Approximate values from a learned model for materials that may not exist.

Formula  Space group  Functional  Estimated bandgap [eV]
H$_{8}$C$_{14}$Br$_{7}$  P-1  ML-r²SCAN+rVV10  2.07
Pt$_{2}$RhIn  C2  ML-DFT (r2SCAN)  0.00
LiRu$_{2}$(As$_{2}$O$_{7}$)$_{2}$  Cmmm  ML-DFT (r2SCAN)  0.00
ordered BiCd$_{0.5}$Zn$_{0.5}$O$_{2}$Br$_{0.5}$Cl$_{0.5}$  Pm  ML-r²SCAN+rVV10  2.68